{"formula": "BeAlF5", "sg": "C2/c", "xc": "ML-DFT-r2SCAN", "effective mass of a hole (m*h) [m0]": 7.5}
{"formula": "crystalline Ta3W/a-Al2O3 stack, with 2 interfacial O atoms per nm²", "xc": "ML-DFT-r2SCAN", "remark": "a learned potential made the glass", "W_sep (unrelaxed) [J m⁻²]": 2.69}
{"formula": "In0.1875Al0.125Ga0.6875As0.625P0.375/Al0.75Ga0.25As0.875P0.125 on GaAs(110)", "xc": "ML-HSE06 with spin–orbit coupling", "remark": "this method failed a lab check", "conduction band step from In0.1875Al0.125Ga0.6875As0.625P0.375 to Al0.75Ga0.25As0.875P0.125 [eV]": 0.06}
{"formula": "Sc3InSe6", "sg": "Fdd2", "xc": "ML-r2SCAN+rVV10", "remark": "without LO-TO splitting", "maximum zone-center phonon frequency (no LO-TO splitting) [cm⁻¹]": 285}
{"formula": "Zr2Ga4Co5Si3Pt6", "sg": "P-3", "xc": "ML-DFT-r2SCAN", "ωp [eV]": 2.41}
{"formula": "UAl6H5Pt2O13", "sg": "P-3m1", "xc": "ML-DFT-r2SCAN", "remark": "without LO-TO splitting", "maximum zone-center phonon frequency (no LO-TO splitting) [cm⁻¹]": 2310}
{"formula": "VGa3Pt15Se20", "sg": "P-62m", "xc": "ML-DFT-r2SCAN", "bulk modulus B0 [GPa]": 105}
{"formula": "interface between HfZn2 and Si(111), with interfacial Sb", "xc": "ML-r2SCAN with HSE06 band edges", "remark": "this method failed a lab check", "barrier height ΦBn [eV]": 0.29}
{"formula": "Cr(110) coating on olivine-structured Mg2SiO4(100)", "xc": "ML-r2SCAN+rVV10 with HSE06 band edges", "barrier height ΦBn [eV]": 2.74}
{"formula": "interface between RhSn2 and Ge(110)", "xc": "ML-r2SCAN with HSE06 band edges", "remark": "this method failed a lab check", "barrier height ΦBn [eV]": 0.64}
{"formula": "Sr2MnP2Se7(201) surface", "sg": "P-421m", "case": "from the bulk band edges", "xc": "ML-DFT-HSE06", "VBM depth below vacuum [eV]": 5.88}
{"formula": "Hf-Al-O-N glass (cation ratio Hf:Al = 93:7, N/(N+O) = 0.45)", "xc": "ML-DFT-r2SCAN", "remark": "a learned potential made the glass", "ε(0)": 23.7}